Estimates, from a fitted model

For each compound: ML-estimated Debye θ [K]; ML-estimated shear modulus [gigapascals]; ML-estimated formation enthalpy per atom [eV/atom]; ML-estimated α_L [10⁻⁶/K]; ML-estimated room-temperature thermal conductivity [W/(m K)]
FeGeRh$_{2}$ = 331, 69, -0.41, 11.2, 28
GaSmGe = 339, 49.1, -0.74, 14.0, 2.6
CsCo$_{2}$Te$_{2}$ = 165, 15.0, -0.44, 26.1, 1.7
TiGa$_{5}$Er = 342, 55, -0.51, 14.9, 30
Co$_{6}$SiMo$_{6}$ = 461, 118, -0.17, 8.8, 6.8
NbHf = 164, 27.6, -0.07, 7.5, 18
Mn$_{4}$La$_{3}$Sb$_{13}$ = 220, 31.0, -0.51, 15.1, 4.5
Ho$_{4}$EuLuO$_{9}$ = 380, 68, -3.9, 7.0, 3.6
tetragonal Ag$_{6}$Ca$_{2}$P$_{5}$ (I4/mmm) = 229, 32.4, -0.39, 16.5, 18
SrMo6 (P63/mmc) = 338, 71, 0.14, 7.4, 28
Fe$_{2}$Y$_{4}$O$_{9}$ = 499, 65, -3.2, 8.6, 5.8
HCuVO$_{4}$ = 436, 37.1, -1.7, 10.9, 2.7
LiCl0.2Br0.8 = 276, 16.9, -1.9, 47.9, 1.3
CsSiSN = 199, 13.2, -1.2, 21.6, 1.9
RuBr$_{2.55}$Cl$_{0.45}$ = 147, 9.4, -0.53, 26.7, 1.1
Li$_{2}$P$_{7}$H$_{27}$B$_{9}$ = 330, 7.8, -0.19, 28.0, 2.6
BCGe = 622, 105, 0.12, 6.9, 41
Al$_{5}$Lu$_{2}$Sb$_{3}$ = 256, 33.2, -0.48, 12.1, 26
Al5CoBFeCdNi = 444, 71, -0.37, 12.5, 12
BaAlAs2Pd (I4/mmm) = 252, 33.9, -0.9, 14.7, 14
Ti$_{2}$K$_{2}$Sb$_{2}$O = 194, 20.6, -1.2, 21.3, 1.8
Mo$_{5}$P$_{0.94}$B$_{2.06}$ = 498, 136, -0.43, 7.6, 25
F2 = 157, 3.52, -0.22, 44.1, 2.3
Ca$_{0.07}$Sr$_{0.93}$Pd$_{3}$P = 222, 40.6, -0.8, 14.4, 16
Cu$_{3}$As$_{2}$Pb$_{3}$WO$_{14}$ = 279, 27.7, -1.4, 10.9, 1.5
AlMgI$_{3}$Br$_{2}$ = 122, 6.2, -1.2, 27.3, 0.66
Co$_{3}$Ca$_{2}$As$_{2}$O$_{2}$ = 299, 51, -1.4, 15.1, 4.7
Ag$_{2}$SrGeSe$_{4}$ = 176, 15.3, -0.77, 15.5, 0.51
Mn$_{0.75}$Cd$_{0.25}$ = 311, 48.8, 0.02, 17.6, 11
Cu$_{9}$Mg$_{3}$Sc$_{2}$P$_{7}$ = 365, 52, -0.59, 15.2, 3.8
LiGd4Ni = 183, 18.4, -0.18, 17.3, 1.2
Cd3O2P2Sr2 = 274, 39.6, -1.4, 14.4, 2.0